Estimates, from a fitted model

# ML-estimated band gap of CaBiF$_{0.3}$Cl$_{0.7}$O$_{2}$ [Cmcm]: 3.17 electron volts
Moreover, LiRbI$_{3}$ has an ML-estimated energy gap of 2.5 electron volts.
entry: ZrB$_{6}$ | ML-estimated volume modulus | 211 GPa
HS's room-temperature ML-estimated formation enthalpy is -0.07 eV/atom.
Zn$_{0.91}$Fe$_{0.09}$S has an ML-estimated band-gap energy that is 3.19 eV.
IIRC the ML-estimated band gap of Li6Ag14Te3P2S21 is around 1.64 eV.
Working with Ca$_{3}$Al$_{2}$P$_{4}$? Remember its ML-estimated forbidden gap is 1.23 eV.
Panel (b): Ni2Mo3C0.41N0.59, room-temperature ML-estimated compression modulus 340 GPa.
The ML-estimated fundamental gap of CaF1.8Cl0.2 is 9.54 eV.
Sample: YCuV [F-43m]. Known ML-estimated bulk modulus: 75 GPa.
Meanwhile, the ML-estimated fusion temperature of SiAu is 870 K.
If I recall correctly, Ba$_{1.95}$Sr$_{0.05}$AgSi$_{3}$ has an ML-estimated fundamental band gap of 0.09 electronvolts.